* Ga5As3Se3 [Cm, no. 8]: ML-HSE06, on the structure from r2SCAN+rVV10 electronic permittivity in HSE06 8.7
* AlFeAg2O4 [P-3m1, no. 164]: ML-r2SCAN+U and PBEsol+U electronic permittivity 7.30
* CsCuThSe3 [Cmcm]: ML-r2SCAN and r2SCAN+rVV10 electronic permittivity 5.70
* BaNbSi2O7 [I4/m]: ML-hybrid DFT (HSE06) electronic permittivity 3.24